Output of a DFT surrogate for possibly hypothetical materials (not calculations)

compound; symmetry; system; functional; remark; transition level above valence band (0/-1) [eV]
MnNb2O6; C2/c; Mn on Nb's site; ML-r²SCAN with HSE06 band edges; further charges may be stable; 1.2
La4N2Te3; Fm-3m, cubic; N-on-La antisite defect; ML-HSE06 hybrid DFT; further charges may be stable; 1.0
Ga4SnS7; Pc, monoclinic; C dopant on a S site; ML-HSE06 hybrid DFT; further charges may be stable; 1.1
BaAs2O6; C2/c, monoclinic; Si dopant on an As site; ML-HSE06 hybrid DFT; further charges may be stable; 1.1
dolomite-type CaSn(BO3)2; -; Be dopant on a B site; ML-HSE06 hybrid DFT; further charges may be stable; 1.4
RhSnS; P21/c; Te on S's site; ML-HSE06 hybrid DFT; further charges may be stable; 0.7
Sr2TaN3; C2/c, monoclinic; vanadium dopant on a Ta site; ML-HSE06 hybrid DFT; further charges may be stable; 3.0
YZn3N3; P6_3/mmc, hexagonal; Si dopant on a N site; ML-r²SCAN with HSE06 band edges; further charges may be stable; 1.0
Ag3NbS4; P-43m, cubic; Mn dopant on a Nb site; ML-r²SCAN+rVV10 with HSE06 band edges; further charges may be stable; 1.1
Ba2Mg(AlO3)2; R-3m, rhombohedral; La dopant on a Ba site; ML-HSE06 hybrid DFT; further charges may be stable; 5.5
NaLaGa4S8; Fddd, orthorhombic; N dopant on a S site; ML-HSE06 hybrid DFT; further charges may be stable; 0.9
Y4C7; P21/c; Ge on C's site; ML-HSE06 hybrid DFT; further charges may be stable; 0.9
Sr2AlOsO6; Fm-3m, cubic; Al-on-Sr antisite defect; ML-HSE06 hybrid DFT; further charges may be stable; 2.3
Rb3VO3Se; P21/m; interstitial O; ML-r²SCAN with HSE06 band edges; further charges may be stable; 2.5
Mg2CO4; P4_322, tetragonal; Mg-on-C antisite defect; ML-r²SCAN with HSE06 band edges; further charges may be stable; 2.4
CeSn3O8; P-1, triclinic; Y dopant on a Ce site; ML-DD-RSH-CAM; further charges may be stable; 1.7
Na2Ag2SeS; P4/mbm, tetragonal; Li dopant on an Ag site; ML-HSE06 hybrid DFT; further charges may be stable; 1.7
MgBeCu4Ge2Te8; P-4; Mg vacancy; ML-r²SCAN+rVV10 with HSE06 band edges; further charges may be stable; 0.0
K2ZnTe2; Ibam; Te on Zn's site; ML-HSE06 hybrid DFT; further charges may be stable; 1.7
Cs4PtTe; P4/mmm, tetragonal; N dopant on a Te site; ML-r²SCAN with HSE06 band edges; further charges may be stable; 2.2
KCu4AsS4; P2_1, monoclinic; Cu-on-As antisite defect; ML-HSE06 hybrid DFT; further charges may be stable; 0.6
ordered Mg0.5Zn0.5Te; Cm, monoclinic; Zn vacancy; ML-HSE06 hybrid DFT; further charges may be stable; 0.6
La3YS6; P1, triclinic; As dopant on a S site; ML-r²SCAN with HSE06 band edges; further charges may be stable; 1.1
CaV2O6; C2/m; Li on Ca's site; ML-r²SCAN with HSE06 band edges; further charges may be stable; 1.1
CuAl3As2Se2; P-4m2, tetragonal; N dopant on a Se site; ML-HSE06 hybrid DFT; further charges may be stable; 0.4
GeS2; P2_1/c, monoclinic; P dopant on a S site; ML-r²SCAN+rVV10 with HSE06 band edges; further charges may be stable; 2.0
La2Sr2O5; P42/m; N on O's site; ML-HSE06 hybrid DFT; further charges may be stable; 2.2
AgMgPO4; C2/c, monoclinic; Ag-on-Mg antisite defect; ML-HSE06 hybrid DFT; further charges may be stable; 1.1
Ba5Pt2S9; P63cm; interstitial S; ML-r²SCAN with HSE06 band edges; further charges may be stable; 1.5
Hf2RhIrAs2; Pm, monoclinic; C dopant on an As site; ML-r²SCAN with HSE06 band edges; further charges may be stable; 0.1
GeSb2Te4; R3m, rhombohedral; As dopant on a Ge site; ML-HSE06 hybrid DFT; further charges may be stable; 0.3
ordered CsSe0.5S1.5; P-42m, tetragonal; Se vacancy; ML-r²SCAN+rVV10 with HSE06 band edges; further charges may be stable; 2.2